Estimates only: a machine-learned model predicted what each named method would give, and no value below is a calculation or measurement. Some random noise has been added.

With estimated HSE06, the pair binding energy (energy of the isolated neutral defects minus that of the neutral pair) for Ga at a site normally held by Si and a single W atom replacing Si on neighbouring sites in silicon is 0.4 eV.
Entry for a complex of the Ca_Y substitutional defect and interstitial Nb at nearest-neighbour separation in bixbyite Y2O3: estimated HSE06 neutral binding energy (referenced to the two isolated neutral defects, positive if pairing is favoured) = 5.16 eV.
Using estimated HSE06, we find that the defect-defect binding energy for vanadium substituting for Si next to an interstitial Co atom in Si2N2O (Cmc21) (remark: all defects neutral) is 2.3 eV.
According to estimated r2SCAN, the bulk-to-interface segregation energy for the Zn-on-Si substitution located at the Si(111)/Sc5Si3 boundary (remark: an idealized interface) equals about -1.59 eV.
Estimated HSE06 | SiGe, ordered as zinc blende (the real alloy is random) with a single Mn interstitial sitting right next to a single vanadium atom replacing Si | neutral-pair binding energy | 1.54 eV
Method: estimated HSE06; property: attachment energy (one extra neutral interstitial joining a neutral cluster, positive if bound); structure: a monovacancy with one Ga substituted in its first shell in Si after capturing B at an interstitial site; value: about 6.8 eV.
Turning to Ag(001) bonded to SrMoO3(110) (cubic perovskite structure) with 0.88 ML of H in between (remark: not checked against measurements), the estimated r2SCAN interfacial work of separation amounts to about 0.4 J/m².
Method: estimated r2SCAN+rVV10; property: relaxed separation energy per unit area; structure: the NiAl(110)/Ni2B(112) (CuAl2 structure) interface with 1.1e15 C atoms per square centimetre (remark: this method has passed no lab check, and failed one on pairs that react); value: 2.07 J/m².
Q: What is the estimated HSE06 pair binding energy for an interstitial Pt atom in the first coordination shell of a single Ni atom replacing Si in Si (remark: all defects neutral)? A: 2.0 eV.
Q: What is the estimated HSE06 interstitial trapping energy (energy before capture minus energy after, neutral charge states throughout) for the defect in silicon made by adding interstitial Mo to a cluster of three B substituted next to a vacancy? A: 3.7 eV.
Estimated neutral binding energy (referenced to the two isolated neutral defects, positive if pairing is favoured) for TiO2 (I41/amd) with one Br atom in place of a host O atom sitting right next to C at a site normally held by Ti (estimated HSE06): about 2.3 eV.
